Estimates for ideal, clean interfaces

formula, theory, remark, ideal work of separation [J m⁻²]
P63/mmc WB2(0001) on Fm-3m La(100), ML-r2SCAN+rVV10, -, 3.52
interface between Sc(0001) and rutile-type TiO2(100), ML-r2SCAN+rVV10, this method failed a lab check: a work of adhesion's change between two substrates, 2.62
rhombohedral InF3(10-14)/tetragonal Cu2ZnSnS4(001) junction, ML-r2SCAN+rVV10, -, 0.99
P21/c Pd7Se2(001) on R-3m Bi(0001), ML-r2SCAN+rVV10, -, 1.28
interface between Pt3Sn(111) and Sc2Si2O7(110), ML-r2SCAN+rVV10, this method failed a lab check: a work of adhesion's change between two substrates, 0.71
tetragonal MoSi2(101)/cubic YRh2(110) junction, ML-r2SCAN+rVV10, -, 4.17
Pm-3m YAg(111) on Pm-3m LuMg(100), ML-r2SCAN+rVV10, -, 2.39
cubic HfN(100)/monoclinic ZnV2O6(201) junction, ML-r2SCAN+rVV10, this method failed a lab check: work of separation, 2.72